{"compound": "RhPdNiLa2", "space_group": "P4/mmm", "method": "ML-r²SCAN", "reflectance (λ = 550 nm) [%]": 53.3}
{"compound": "Y6C2TeS3", "space_group": "C2/m", "method": "ML-r²SCAN", "reflectance (λ = 550 nm) [%]": 26.2}
{"compound": "Sn4YMoSr2", "space_group": "Amm2", "method": "ML-r²SCAN", "reflectance (λ = 550 nm) [%]": 45.4}
{"compound": "Pt12CuMgSr4Ba15", "space_group": "P1", "method": "ML-r²SCAN", "reflectance (λ = 550 nm) [%]": 37.5}
{"compound": "V2CuMg2", "space_group": "C2/c", "method": "ML-r²SCAN", "reflectance (λ = 550 nm) [%]": 58.4}
{"compound": "Ga3ZnSi4", "space_group": "Imm2", "method": "ML-r²SCAN", "reflectance (λ = 550 nm) [%]": 45.4}
{"compound": "AlCuBa", "space_group": "P4/nmm", "method": "ML-r2SCAN+rVV10", "reflectance (λ = 550 nm) [%]": 59.4}
{"compound": "RhCo2Fe9", "space_group": "Cmmm", "method": "ML-r²SCAN", "reflectance (λ = 550 nm) [%]": 54.3}
{"compound": "Pa3P4", "space_group": "I-43d", "method": "ML-r²SCAN", "reflectance (λ = 550 nm) [%]": 46.5}
{"compound": "AlTiB4", "space_group": "Immm", "method": "ML-r²SCAN", "reflectance (λ = 550 nm) [%]": 47.0}
{"compound": "Pt7Cu5Nb3Sr", "space_group": "Imma", "method": "ML-r²SCAN", "reflectance (λ = 550 nm) [%]": 55.9}
{"compound": "NbGa2Fe9Ge2", "space_group": "F-43m", "method": "ML-r²SCAN", "reflectance (λ = 550 nm) [%]": 57.0}
{"compound": "Y2Mo6B", "space_group": "Fm-3m", "method": "ML-r²SCAN", "reflectance (λ = 550 nm) [%]": 58.0}
{"compound": "Cu4PdPt2", "space_group": "R-3m", "method": "ML-r²SCAN", "reflectance (λ = 550 nm) [%]": 64.3}
{"compound": "RhHfB4", "space_group": "P6/mmm", "method": "ML-r²SCAN", "reflectance (λ = 550 nm) [%]": 48.0}
{"compound": "NbCo4B2", "space_group": "Cmmm", "method": "ML-r²SCAN", "reflectance (λ = 550 nm) [%]": 59.6}
{"compound": "Al3Ge", "space_group": "Fm-3m", "method": "ML-r²SCAN", "reflectance (λ = 550 nm) [%]": 90.0}
{"compound": "Al2Ga4Y3", "space_group": "C2/m", "method": "ML-r²SCAN", "reflectance (λ = 550 nm) [%]": 48.3}
{"compound": "La2MgZnSn", "space_group": "P4/mmm", "method": "ML-r²SCAN", "reflectance (λ = 550 nm) [%]": 55.7}
{"compound": "Mo64Sn3GaZr8", "space_group": "R3m", "method": "ML-r²SCAN", "reflectance (λ = 550 nm) [%]": 60.7}
{"compound": "RuRhLaSrO6", "space_group": "Pm", "method": "ML-r2SCAN+U", "reflectance (λ = 550 nm) [%]": 28.2}
{"compound": "Nb3Ag2TeS6", "space_group": "Amm2", "method": "ML-r2SCAN+rVV10", "reflectance (λ = 550 nm) [%]": 37.2}
{"compound": "Eu4Cu3Ga", "space_group": "Pmm2", "method": "ML-r²SCAN", "reflectance (λ = 550 nm) [%]": 53.3}
{"compound": "BaAu4Al4", "space_group": "P42/nmc", "method": "ML-r²SCAN", "reflectance (λ = 550 nm) [%]": 59.6}
{"compound": "Ga8Ir2Mn", "space_group": "C2/m", "method": "ML-r²SCAN", "reflectance (λ = 550 nm) [%]": 51.1}
{"compound": "SrSc2RuSb", "space_group": "P4/nmm", "method": "ML-r²SCAN", "reflectance (λ = 550 nm) [%]": 41.2}
{"compound": "Pd2Li3H4", "space_group": "C2/m", "method": "ML-r²SCAN", "reflectance (λ = 550 nm) [%]": 39.1}
{"compound": "Rh5TaMg2H2", "space_group": "P4/mbm", "method": "ML-r²SCAN", "reflectance (λ = 550 nm) [%]": 50.8}
{"compound": "Al5WPt6", "space_group": "Cmmm", "method": "ML-r²SCAN", "reflectance (λ = 550 nm) [%]": 52.7}
{"compound": "PtBa2As3", "space_group": "Fmmm", "method": "ML-r²SCAN", "reflectance (λ = 550 nm) [%]": 42.6}
{"compound": "PdSr2Ge2", "space_group": "C2/m", "method": "ML-r²SCAN", "reflectance (λ = 550 nm) [%]": 42.2}
{"compound": "PtNi4Nb", "space_group": "F-43m", "method": "ML-r²SCAN", "reflectance (λ = 550 nm) [%]": 60.8}